Estimates from a network trained on simulations for possibly hypothetical materials (not calculations).

ML-r2SCAN meta-GGA run on monoclinic Mo3CoTi5Mg13 in No. 12 finished: ε_2^inter(3 eV) = 15.2
ML-r2SCAN meta-GGA run on tetragonal Ga3Nb2Zr4Te3P3 in No. 99 finished: ρ_calc = 6.68 g/cm^3
ML-r2SCAN+U shifted to the HSE06 gap run on Ho2PtSnO6 in C2/m finished: long-wavelength refractive index = 2.13
ML-r2SCAN meta-GGA run on rhombohedral Al7Cu2Zr3 in No. 166 finished: v_l = 7.03 km s⁻¹
ML-r2SCAN meta-GGA run on Sr6Ag3Ge6Rh2 in P21/m finished: volume-normalized absorption cross section of a small nanosphere in water (700–1350 nm) = 7.18 μm²/μm³
ML-r2SCAN+rVV10 run on H2Cl3F in P42/mmc finished: mean phonon frequency = 565 cm⁻¹
ML-r2SCAN meta-GGA run on monoclinic NbGaO4 in No. 12, (001)-oriented surface finished: occupied surface-state energy relative to the VBM = 0.270 eV
ML-r2SCAN meta-GGA run on monoclinic Zr3Ca8LiClO18 in No. 14 finished: predicted SOC-corrected minimum direct gap = 3.21 eV
ML-r2SCAN+rVV10 run on rhombohedral Ga2Se2Te in No. 166 finished: Poisson ratio = 0.282
ML-r2SCAN meta-GGA run on hexagonal Fe2Ca3Ge in No. 180 finished: Debye sound velocity v_D = 2.92 km s⁻¹
ML-r2SCAN+rVV10 run on CoGa(110)/GdGaO3(100) finished: shortest interatomic distance across the interface = 1.93 Å
ML-r2SCAN+rVV10 run on tetragonal MnCa3Te4 in No. 121 finished: highest magnetic moment on any atom = 4.4 μB
ML-r2SCAN meta-GGA run on orthorhombic AlTi4Ge6Si in No. 25 finished: CIE L* = 77.9
ML-r2SCAN+U run on CuZn3O4 in P-4m2 finished: ρ_calc = 5.86 g/cm^3
ML-r2SCAN meta-GGA run on rhombohedral CdMo2SbO6 in No. 166 finished: vibrational zero-point energy = 61.5 meV per atom
ML-r2SCAN meta-GGA run on rhombohedral CsBrCl6 in No. 148 finished: ionic contribution to the dielectric constant = 3.74
ML-r2SCAN meta-GGA run on cubic Ta3ZrC4 in No. 221 finished: rms band velocity at the Fermi level = 9.0 ×10⁵ m/s
ML-r2SCAN+rVV10 with HSE06 band edges run on YI3(0001) on Li2CN2(100) finished: conduction-band edge of YI3 above that of Li2CN2 = -2.85 eV
ML-r2SCAN shifted to the HSE06 gap run on Ba6Hf5TiO18 in C2/m finished: direct optical absorption coefficient α at λ = 589 nm = 0.0 per μm
ML-r2SCAN+rVV10 shifted to the HSE06 gap run on monoclinic TlBeRb2I4F in No. 12 finished: real part of the refractive index for E ∥ c at 589 nm = 1.97
ML-r2SCAN meta-GGA run on hexagonal IrRe7 in No. 194 finished: Young's modulus = 522 GPa
ML-r2SCAN+D4 run on Sc2Se2Te in R-3m finished: Young's modulus = 51 GPa
ML-r2SCAN meta-GGA run on cubic MnEr2S4 in No. 227 (remark: 4f moments left out) finished: logarithmic derivative of the magnetic moment with respect to volume = 0.09
ML-r2SCAN meta-GGA run on triclinic RbKS2O4F2 in No. 2 finished: infrared intensity sum = 2963 km/mol